Zr12Nb2Al3Zn2Pt3 in #67 by ML-r2SCAN -> absorption cross section per particle volume (C_abs/V) for a small sphere immersed in water, 400 to 700 nm 14 μm²/μm³
Al4In5 in #139 by ML-r2SCAN -> absorption cross section per particle volume (C_abs/V) for a small sphere immersed in water, 400 to 700 nm 2.5 μm²/μm³